# Surrogate-model predictions for known or invented materials

With ML-r²SCAN+rVV10, we obtain for Y<sub>6</sub>SbP<sub>2</sub>Se<sub>3</sub> in No. 12 an elastic constant (C44) of 74.4 GPa.
With ML-DFT-r2SCAN, we obtain for WTaCN in No. 25 an elastic constant (C44) of 231.5 GPa.